# Learned estimates of DFT results

When InW/amorphous Al2O3 is calculated with ML-r2SCAN (remark: a learned potential made the glass), the unrelaxed W_sep is 0.50 J/m^2.
When an Au (001) coating on O-ended delafossite-type PdCoO2 (0001) is calculated with ML-r2SCAN+rVV10 (remark: this method failed a lab check), the interface separation energy is 2.02 J/m^2.
When the Al (110)/single-layer α-In2Se3 (tetrahedral In down) contact is calculated with ML-r2SCAN+rVV10, the unrelaxed work of adhesion is 0.71 J/m^2.
When melt-quenched amorphous InTeSe (atomic ratio In:Te:Se = 9:15:76) is calculated with ML-r2SCAN+rVV10 (remark: a learned potential made the glass), the Young's modulus is 16.8 GPa.
When amorphous Fe0.6Tm0.4O1.5 on GaSb is calculated with ML-r2SCAN with hybrid band edges (remark: a learned potential made the glass; this method failed a lab check; 4f levels left out), the electron barrier height is 1.51 eV.
We ran ML-r2SCAN on As2 Ge1 Y2 in P3m1, no. 156 and found that its plasma frequency is 2.05 eV.
We ran ML-r2SCAN on Ir5Sn6Sb in I4mm and found that its intrinsic resistivity at 300 K is 60 μΩ-cm.
When the Ti2AlC–CdSe (0001) interface is calculated with ML-r2SCAN, the interfacial energy is -1.08 J/m^2.
We ran ML-r2SCAN on the magnesium–gallium anti-site defect pair in Ga3 Gd1 Hg1 Mg3 O8 in P2, no. 3 (charge: 0) and found that its total energy change on exchanging the positions of two nearby atoms is 0.68 eV.
When Be2AsP in P212121 is calculated with ML-r2SCAN+rVV10, the bulk elastic modulus is 94 GPa.
We ran ML-RPBE on the (120) surface of SnV4O9 in P4/n and found that its RPBE-calculated adsorption energy E_ads for CH3 is 0.57 eV.
We ran ML-r2SCAN on crystalline Ti3ZrC4 on amorphous HfSiO4 (remark: a learned potential made the glass; this method failed a lab check) and found that its EWF is 4.85 eV.
When K1 Mo1 Pd2 S8 V2 in P-1, no. 2 is calculated with ML-HSE06, the estimated Eg is 0.77 eV.
When MgAl2Se2S2 in Pnma is calculated with ML-r2SCAN+rVV10, the average lattice thermal conductivity κL at 300 K without isotope scattering (Boltzmann transport equation, r2SCAN) is 6.6 W m-1 K-1.
We ran ML-r2SCAN with HSE06 band edges on Ni at the Cu position in Cu1 Lu1 O4 Sc1 Sn1 in R-3m, no. 166 (remark: further charges may be stable) and found that its trap level Et − Ev (+/0) is 0.56 eV.
We ran ML-r2SCAN on Nb3Pt on GaP(001) and found that its interfacial energy is 0.53 J/m^2.
We ran ML-r2SCAN+U on Co3 Li10 Ni7 O20 in C2/m, no. 12 and found that its formation enthalpy is -1.54 eV/atom.
We ran ML-r2SCAN+rVV10 on Pb2 S7 Zn2 in I-4, no. 82 and found that its average lattice thermal conductivity κL at 300 K without isotope scattering (Boltzmann transport equation, r2SCAN) is 0.94 W m-1 K-1.
When a C vacancy defect in Al3 C3 Lu1 in Pbca, no. 61 is calculated with ML-HSE06 (remark: further charges may be stable), the trap level Et − Ev (+/0) is 0.79 eV.
We ran ML-PBEsol on Ga3 In4 K1 (111) in P4/mmm, no. 123 and found that its specific surface energy is 0.56 J/m^2.
We ran ML-r2SCAN+rVV10 with HSE06 band edges on a film of Co2FeSi (110) (Fm-3m) on Ba3In2O6 (001) (I4/mmm) (remark: this method failed a lab check) and found that its n-SBH is -0.25 eV.
We ran ML-r2SCAN on the Ni(Br) alloy at 400 K and found that its free energy of grain boundary segregation is -1.31 eV.
When Pd on Al's site in AgAlO2 in P63/mmc is calculated with ML-r2SCAN with HSE06 band edges (remark: further charges may be stable), the trap level Et − Ev (0/-) is 2.38 eV.
When Mg8TeSe6S in R3m is calculated with ML-HSE06, on the structure from r2SCAN+rVV10, the ε∞ (HSE06) is 4.31.
We ran ML-r2SCAN+rVV10 with HSE06 band edges on Pt at the Bi position in Bi1 Sc1 Te3 in R3m, no. 160 (remark: further charges may be stable) and found that its trap level Et − Ev (0/-) is 0.10 eV.
We ran ML-r2SCAN+rVV10 with HSE06 band edges on SrTiO3 (100) (Pm-3m) on top of CaIn2P2 (10-10) (P63/mmc) and found that its hole barrier from SrTiO3 into CaIn2P2 is -3.61 eV.
We ran ML-r2SCAN+rVV10 on amorphous Hf70Sn17Zr7Mo6 oxide (remark: a learned potential made the glass) and found that its formation energy is -3.28 eV/atom.
We ran ML-r2SCAN on GdMgCoNi3 in R3m and found that its estimated Eg is 0.00 eV.
When a neutral Al vacancy defect in ordered Al0.5Ga0.5As in I-42d, no. 122 (Al-rich) is calculated with ML-r2SCAN, the E_form is 4.42 eV.
When Sc on Mg's site in Mg3SeS2 in Immm (in the growth that favours it most) is calculated with ML-r2SCAN with HSE06 band edges (remark: further charges may be stable), the formation energy with the Fermi level at midgap is -0.61 eV.
When TiP2Se6 in R3 is calculated with ML-HSE06, the estimated Eg is 1.84 eV.
When the (210) surface of Y2OS2 in Pnma (from the bulk band edges) is calculated with ML-r2SCAN, the VBM depth below vacuum is 5.74 eV.